Properties predicted by machine learning for real and hypothetical materials (not first-principles results).

With ML-r²SCAN with HSE06 band edges, we obtain for an Al-on-Ca substitution (Al_Ca) in CaSi(BO₃)₂ (R3̄, #148) (remark: further charges may be stable) a transition level ε(0/-) measured from the VBM of 6.57 eV. With ML-HSE06 on a learned potential's paths, we obtain for Rb vacancy migration in Rb₂PtCl₄ (P4/mmm, #123) (ion charge: 1, path: the easiest) a migration energy of 0.52 eV. Calculations on the (0001) surface of RbGdO2 (R-3m) (from the bulk band edges) with ML-DFT-r2SCAN yield an ionization energy of 1.82 eV. With ML-DFT-r2SCAN, we obtain for a-ZrO₂ with a crystalline Ir₃W overlayer (remark: a learned potential made the glass) a rigid work of separation of 2.48 J m-2. With ML-DFT-r2SCAN, we obtain for the (110) surface of K₂AuSi₂ (Cmcm, #63) an ionization energy of 1.89 eV. Calculations on Cs₂LiNiBr₆ (P3̄m1, #164) with ML-r²SCAN+U+rVV10 yield an ω_p of 1.08 eV. Calculations on Ac₆H₃₂C₂₂SeN₆O₁₀ (P1̄, #2) with ML-DFT-HSE06 yield a predicted band gap of 4.43 eV. With ML-r²SCAN with HSE06 band edges, we obtain for Si on Ga's site in GaN (F-43m) (remark: further charges may be stable) a transition level ε(+/0) measured from the VBM of 2.97 eV. Calculations on Zr₂ZnBi (Amm2, #38) with ML-DFT-r2SCAN yield an ω_p of 3.17 eV. With ML-DFT-r2SCAN, we obtain for Mn₃Ir₇Zn₆ (R3̄m, #166) a G-modulus of 88 GPa. With ML-DFT-r2SCAN, we obtain for Ba₄Li₄ZnO₇ (C2/m, #12) a ΔH_f of -2.31 eV atom⁻¹. With an ML model of a dielectric-dependent hybrid+SOC, we obtain for the PbSnO₃/KTaO₃ heterojunction, coherently strained to (001)-oriented PbSnO₃ (remark: this method failed a lab check) a conduction band offset E_c(KTaO₃) − E_c(PbSnO₃) of 0.08 eV. Calculations on CrSeO6 (R-3) with ML-r²SCAN+rVV10 yield a mean linear CTE at room temperature of 15.7 ppm/K. Calculations on a neutral Zn monovacancy (V_Zn) in Zn₅Tl₂ (R3̄m, #166) (Zn-rich regime) with ML-DFT-r2SCAN yield a formation energy E_f of -0.14 eV. With ML-DFT-r2SCAN, we obtain for the (11-20) surface of Ag7HgZrTa7O24 (R3) an ionization energy of 6.20 eV. With ML-DFT-r2SCAN, we obtain for Cu5Zn2Al2 (C2/m) a predicted band gap of 0.00 eV. With ML-PBEsol+U, on the structure from r²SCAN+U, we obtain for ordered Ba₀.₂₅Ca₀.₇₅MnO₃ (Im3̄m, #229) an electronic contribution to the dielectric constant of 11.6. Calculations on a TaTe₂/diamond(111) Schottky junction with ML-r²SCAN with HSE06 band edges (remark: this method failed a lab check) yield an electron barrier height of 3.83 eV. Calculations on a dilute Mg solute in Ga (P6₃/mmc, #194) with ML-DFT-r2SCAN yield an enthalpy of solution from the pure element of 0.03 eV. Calculations on amorphous Sb63In12Se25 with ML-r²SCAN+rVV10 (remark: a learned potential made the glass) yield a density ρ of 5.98 g/cm3. Calculations on the (001) surface of HfMnS (P4/nmm, #129) with ML-DFT-r2SCAN yield an electron work function of 3.76 eV. With ML-r²SCAN with HSE06 band edges, we obtain for a Ta₃Au/β-Ga₂O₃(100) Schottky junction (remark: this method failed a lab check) an electron barrier height of 0.22 eV. With ML-DFT-r2SCAN, we obtain for Ca2CrP4 (P21/m) a predicted band gap of 0.00 eV. With ML-r²SCAN with hybrid band edges, we obtain for single-layer WS₂ with an a-MgTe overlayer (remark: a learned potential made the glass; this method failed a lab check) a conduction band offset (barrier for electrons) of 1.81 eV. With ML-DFT-HSE06, we obtain for the (101) surface of NbInO₃ (Pnma, #62) (from the bulk band edges) an ionization energy of 4.79 eV. With ML-DFT-r2SCAN, we obtain for the (0001) surface of U2SbTe (R-3m) an electron work function of 4.39 eV. Calculations on In and Pt on each other's sites in Sr₂Pt₂In (C2/c, #15) (charge: 0) with ML-DFT-r2SCAN yield a close anti-site pair energy of 1.40 eV. With ML-r²SCAN+rVV10 with HSE06 band edges, we obtain for SiC(112̄0) (4H type) with a V(110) overlayer an electron barrier height of 1.27 eV. Calculations on C₁₆H₁₈NPS₂ (P1̄, #2) with ML-DFT-HSE06 yield an electronic contribution to the dielectric constant of 3.05. With ML-DFT-r2SCAN, we obtain for a TaNi₂Ga/AlGaAs₂(001) Schottky junction an interface energy per unit area of 1.00 J m-2. Calculations on the (100) surface of Pd₃InBi₂ (Cmcm, #63) with ML-DFT-r2SCAN yield an electron work function of 4.31 eV. Calculations on the (001) surface of CaNdBi (I4/mmm, #139) with ML-RPBE yield a RPBE adsorption energy of O of -1.09 eV.